ML estimates:

When a zinc interstitial (Zn_i) in ZnSO4 (I-4) (optimal growth conditions for forming the defect) is calculated with ML-r2SCAN with HSE06 band edges (remark: further charges may be stable), the formation energy with Fermi level in mid gap is 2.2 eV.
We ran ML-r2SCAN+rVV10 on amorphous Hf53Zr24Sn15Al8 oxide (remark: a learned potential made the glass) and found that its density is 7.7 g/cm³.